Rough figures, taken from calculations and perturbed at random.

The entry for Si0.5Ge0.5 on (110) Si with Zn substitution for either Ge or Si at the interface (1.19×10¹⁴ cm⁻²) (remark: the alloy is an ordered stand-in) records the approximate HSE06 partitioning energy (bulk Si0.5Ge0.5 minus bulk Si) as about -0.6 eV.
The table lists the approximate HSE06 partitioning energy (bulk In0.5Al0.5P minus bulk In0.5Ga0.5P) for As in place of P at the interface of In0.5Al0.5P on In0.5Ga0.5P(001) (1.55×10¹⁴ per cm²) as 0.2 eV.
In approximate r2SCAN, the partitioning energy (bulk AlN minus bulk GaN) associated with Mn substituting for Al or Ga at the AlN/GaN(0001) interface (2.85×10¹⁴ cm⁻²) (remark: a nearly equal site gives another shift) is about -0.1 eV.
[approximate r2SCAN] The partitioning energy (bulk Si0.5Ge0.5 minus bulk Si) for Si0.5Ge0.5 on (001) Si with Al substitution for either Ge or Si at the interface (1.69×10¹⁴ cm⁻²) (remark: the alloy is an ordered stand-in) is -0.5 eV.
In this work, the partitioning energy (bulk Si0.5Ge0.5 minus bulk Si) for Si0.5Ge0.5 on (111) Si with Al substitution for either Ge or Si at the interface (1.95×10¹⁴ cm⁻²) (remark: the alloy is an ordered stand-in) at the approximate r2SCAN level is -0.36 eV.
The approximate HSE06 number for the partitioning energy (bulk In0.25Ga0.75N minus bulk GaN) of Bi substituting for N at the In0.25Ga0.75N/GaN(0001) heterointerface (2.85×10¹⁴ cm⁻²) is -0.64 eV.
The approximate r2SCAN number for the partitioning energy (bulk In0.25Ga0.75As minus bulk GaAs) of Sc substituting for Ga or In at the In0.25Ga0.75As/GaAs(001) interface (1.56×10¹⁴ cm⁻²) is -0.37 eV.
The approximate HSE06 value of the partitioning energy (bulk In0.5Al0.5As minus bulk InP) for Se substituting for As or P at the In0.5Al0.5As/InP(001) interface (1.43×10¹⁴ cm⁻²) is 0.17 eV.
